{"formula": "H17C26SeBr3O6", "sg": "P-1", "xc": "ML-HSE", "estimated band gap [eV]": 3.15}
{"formula": "silicon magnesium lanthanum oxynitride glass (Si0.65Mg0.21La0.14O0.896N0.549)", "xc": "ML-r²SCAN", "remark": "a learned potential made the glass", "estimated gap with tail states [eV]": 3.27}
{"formula": "CsAcGa2Ag2Ge2Se10", "sg": "I-4", "case": "at 300 K", "xc": "ML-r2SCAN+rVV10", "isotopically pure lattice thermal conductivity [W/(m K)]": 0.42}
{"formula": "CoTeSe2", "sg": "C2/m", "xc": "ML-GGA-PBEsol", "phonon-limited resistivity at 300 K [μΩ cm]": 52}
{"formula": "ErBi on Si(110)", "xc": "ML-r²SCAN", "interface energy [J/m²]": 0.91}
{"formula": "Sb2Mg4O9", "sg": "P-3c1", "case": "interstitial Sb", "xc": "ML-DD-RSH-CAM", "remark": "further charges may be stable", "transition level above valence band (+1/0) [eV]": 5.90}
{"formula": "Ge0.44Te0.33Se0.23 glass", "xc": "ML-r2SCAN+rVV10", "remark": "a learned potential made the glass", "density [g/cm³]": 5.15}
{"formula": "InWCa3As5", "sg": "P-1", "case": "Ga replacing Ca", "xc": "ML-HSE", "remark": "further charges may be stable", "transition level above valence band (0/-1) [eV]": 0.59}
{"formula": "NbTaCaSe6", "sg": "P-31c", "xc": "ML-r²SCAN", "mean electron effective mass [m_e]": 0.88}
{"formula": "a-Ga0.8Si0.2O1.16N0.29 deposited on InGaSb2", "xc": "ML-r2SCAN with hybrid band edges", "remark": "a learned potential made the glass; this method failed a lab check", "electron barrier [eV]": 1.30}
{"formula": "NpY3K4O8", "sg": "C2/m", "xc": "ML-HSE", "estimated band gap [eV]": 2.13}
{"formula": "SrCaV2P4O16", "sg": "C2/m", "case": "neutral V vacancy, V-rich", "xc": "ML-r2SCAN+U", "formation energy [eV]": 10.83}
{"formula": "Se0.86As0.09Sb0.05 glass", "xc": "ML-r2SCAN+D3", "remark": "a learned potential made the glass", "estimated gap without tail states [eV]": 1.49}
{"formula": "Al5Zn2P9", "sg": "I-4m2", "xc": "ML-r²SCAN", "formation energy [eV/atom]": -0.46}
{"formula": "W", "sg": "Pm-3n", "case": "dilute Nb solute", "xc": "ML-r²SCAN", "heat of solution from its element [eV]": 0.05}
{"formula": "hexagonal ZnS(0001)A [4H polytype]/cubic ZnS(100) heterostructure", "xc": "ML-r2SCAN+rVV10 with HSE06 band edges", "valence offset (film less substrate) [eV]": 0.08}
{"formula": "Ba2O2F2", "sg": "C2/m", "case": "(110) facet", "xc": "ML-r²SCAN", "ionization energy [eV]": 4.00}
{"formula": "ThCu6O8", "sg": "Fmmm", "xc": "ML-r²SCAN", "static dielectric constant": 13.5}
{"formula": "NpNaF6", "sg": "Fm-3m", "xc": "ML-r²SCAN", "formation energy [eV/atom]": -3.51}
{"formula": "Rh35Se", "sg": "Cmce", "case": "(131) facet", "xc": "ML-r²SCAN", "surface energy [J/m2]": 2.18}
{"formula": "Au2NiGe", "sg": "Fmmm", "case": "(111) surface", "xc": "ML-BEEF-vdW, on RPBE's structures", "adsorption energy of H by BEEF-vdW [eV]": -0.05}
{"formula": "YAcBaTe4", "sg": "I4/mcm", "xc": "ML-r2SCAN+rVV10", "mean electron effective mass [m_e]": 0.42}
{"formula": "InSe(0001) [P-6m2] grown on orthorhombic Ag3Sn(100)", "xc": "ML-r2SCAN+rVV10", "remark": "this method failed a lab check", "work of separation [J/m²]": 0.42}
{"formula": "Ca2Sr3Sb3", "sg": "P63/mcm", "xc": "ML-r2SCAN+rVV10", "formation energy [eV/atom]": -1.18}